Surrogate-model predictions

Im-3m Mo(100) on P63/mmc Co(10-11)
functional: surrogate r2SCAN+rVV10
work of separation: 4.55 J/m²

P4/mmm FePt (001) deposited on P-31m SrSb₂O₆ (10-12)
functional: surrogate r2SCAN+rVV10
remark: this method failed a lab check: work of separation
work of separation: 2.12 J/m²

P-62m Pd2Ge(10-10) on I4/m Nb4N5(001)
functional: surrogate r2SCAN+rVV10
work of separation: 2.1 J/m²

C2/m Ca3V2O8(100) on Cmc21 Y3GaO6(110)
functional: surrogate r2SCAN+rVV10
work of separation: 1.61 J/m²

Im-3m Fe(100) on P63/mmc Os(0001)
functional: surrogate r2SCAN+rVV10
work of separation: 5.03 J/m²

Pm-3m Sc₃InN (110) deposited on P3₁21 IrGe₄ (0001)
functional: surrogate r2SCAN+rVV10
work of separation: 2.68 J/m²

P4/mmm CoPt(100) on P-31m Ta2N(10-10)
functional: surrogate r2SCAN+rVV10
work of separation: 4.48 J/m²

I4/mcm W₂B (101) deposited on R-3m TlErS₂ (0001)
functional: surrogate r2SCAN+rVV10
remark: this method failed a lab check: work of separation
work of separation: 0.94 J/m²

I4/m Nb₅Se₄ (110) deposited on Fm-3m Pb (110)
functional: surrogate r2SCAN+rVV10
work of separation: 0.73 J/m²

Fm-3m TiC (100) deposited on Pm-3m TbHg (100)
functional: surrogate r2SCAN+rVV10
work of separation: 2.63 J/m²

Mg (0001) coating on Ti-terminated 312 MAX-type Ti₃SiC₂ (0001)
functional: surrogate r2SCAN+rVV10
remark: this method has passed no lab check, and failed one on pairs that react
work of separation: 2.58 J/m²

Im-3m Mo (100) deposited on R-3 ZnPtF₆ (12-32)
functional: surrogate r2SCAN+rVV10
remark: this method failed a lab check: work of separation
work of separation: 3.93 J/m²